Machine-learning estimates, not calculations

[ML-r2SCAN+rVV10] C2/m TaTe2(20-1) on P-3m1 PtS2(0001) (remark: this method failed a lab check: work of separation): work of separation = 0.4 J/m²
[ML-r2SCAN+rVV10] tetragonal ZrO₂ (101) with a fcc Co (100) overlayer (remark: this method failed a lab check: work of separation): work of separation = 1.5 J/m²
[ML-r2SCAN+rVV10] orthorhombic NbB (111) with a hexagonal Ti (101̄1) overlayer: work of separation = 4.8 J/m²
[ML-r2SCAN+rVV10] cubic SrMg (111) with a cubic TaN (100) overlayer: work of separation = 1.8 J/m²
[ML-r2SCAN+rVV10] body-centered tetragonal In (001) with a B2 TbMg (111) overlayer: work of separation = 2.2 J/m²
[ML-r2SCAN+rVV10] tetragonal Ba₂CaWO₆ (110) with a monoclinic Ir₄Si₅ (001) overlayer (remark: this method failed a lab check: work of separation): work of separation = 1.8 J/m²
[ML-r2SCAN+rVV10] orthorhombic LiC (101) with a monoclinic Nb₂O₅ (001) overlayer: work of separation = 0.6 J/m²
[ML-r2SCAN+rVV10] orthorhombic LaFeO₃ (100) with a cubic NiAl (110) overlayer (remark: this method failed a lab check: work of separation): work of separation = 1.5 J/m²
[ML-r2SCAN+rVV10] rhombohedral Ga₂O₃ (011̄2) with a cubic ZrRh₃ (111) overlayer (remark: this method failed a lab check: work of separation): work of separation = 2.5 J/m²
[ML-r2SCAN+rVV10] Rh (111) deposited on TiO2-terminated BaTiO₃ (001) (remark: this method failed a lab check: a work of adhesion's change between two substrates): work of separation = 1.8 J/m²
[ML-r2SCAN+rVV10] orthorhombic SrCaSn (001) with an antifluorite Na₂Te (111) overlayer: work of separation = 0.7 J/m²
[ML-r2SCAN+rVV10] rhombohedral RbSmO₂ (101̄4) with a tetragonal BaWO₄ (112) overlayer: work of separation = 0.7 J/m²
[ML-r2SCAN+rVV10] P42/mnm RuO2(100) on Cmcm Zr3AlN(001): work of separation = 5.7 J/m²
[ML-r2SCAN+rVV10] fcc Rh (111) with a hexagonal Zr₃Al₃C₅ (0001) overlayer: work of separation = 4.5 J/m²
[ML-r2SCAN+rVV10] P4/mmm CoPt(101) on Cmmm Nb5B6(010): work of separation = 4.7 J/m²
[ML-r2SCAN+rVV10] bcc Nb (100) with a bcc Li (110) overlayer: work of separation = 1.7 J/m²
[ML-r2SCAN+rVV10] TiSi₂ (010) (Fddd) with a cubic La (111) overlayer: work of separation = 2.7 J/m²
[ML-r2SCAN+rVV10] monoclinic Ag₂SiS₃ (001) with a tetragonal TaAs (001) overlayer (remark: this method failed a lab check: work of separation): work of separation = 2.1 J/m²
[ML-r2SCAN+rVV10] cubic RuAl (111) with an anti-ThCr2Si2-type La₂BiO₂ (101) overlayer: work of separation = 2.7 J/m²
[ML-r2SCAN+rVV10] hexagonal TaB₂ (101̄2) with a 1T-PtTe₂ (0001) overlayer: work of separation = 1.6 J/m²
[ML-r2SCAN+rVV10] tetragonal Ba₃In₂O₆ (001) with an α-Al (100) overlayer (remark: this method failed a lab check: work of separation): work of separation = 1.3 J/m²
[ML-r2SCAN+rVV10] Cd (0001) deposited on Ti-terminated Ti₅Si₃ (0001) (remark: this method has passed no lab check, and failed one on pairs that react): work of separation = 2.4 J/m²
[ML-r2SCAN+rVV10] hexagonal Dy (0001) with a hexagonal LaGa₂ (0001) overlayer: work of separation = 2.7 J/m²
[ML-r2SCAN+rVV10] AgMg (110) deposited on MgCO₃ (101̄4) (remark: this method failed a lab check: a work of adhesion's change between two substrates): work of separation = 0.5 J/m²
[ML-r2SCAN+rVV10] cubic MgAl₂O₄ (110) with a cubic Li₂S (110) overlayer: work of separation = 1.3 J/m²
[ML-r2SCAN+rVV10] tetragonal CoPt (100) with a hexagonal NbSi₂ (101̄0) overlayer: work of separation = 5.2 J/m²
[ML-r2SCAN+rVV10] Pm-3m ScPd3(110) on R3m NiS(11-20): work of separation = 2.4 J/m²
[ML-r2SCAN+rVV10] chalcopyrite CaGeN₂ (100) with an orthorhombic Pt₂Ge₃ (001) overlayer (remark: this method failed a lab check: work of separation): work of separation = 2.1 J/m²
[ML-r2SCAN+rVV10] perovskite CaSnO₃ (100) with a cubic SrTiO₃ (110) overlayer: work of separation = 3.1 J/m²
[ML-r2SCAN+rVV10] orthorhombic PdSi (101) with a cubic V₃Ge (100) overlayer: work of separation = 3.4 J/m²
[ML-r2SCAN+rVV10] hexagonal Na₃Sb (101̄0) with a tetragonal CoPt (001) overlayer (remark: this method failed a lab check: work of separation): work of separation = 1.7 J/m²
[ML-r2SCAN+rVV10] tetragonal SnO (001) with a cubic ScS (100) overlayer (remark: this method failed a lab check: work of separation): work of separation = 0.9 J/m²